Q: What does ML-DFT-HSE06 give for an antimony substitutional on silicon in Ca₄SiTe₂ [I4̄2d, No. 122] (remark: further charges may be stable)?
A: The transition level above valence band (+1/0) is 1.42 eV.

Q: What does ML-r²SCAN with HSE06 band edges give for N on O's site in La4Zr3O12 [P1] (remark: further charges may be stable)?
A: The transition level above valence band (+1/0) is 1.94 eV.